A fitted model's guesses for materials that may not exist (not calculations)

When InZnMgLa₁₂Ba (R-3m, no. 166) is calculated with ML-DFT-r2SCAN, the incompressibility is 26.2 GPa.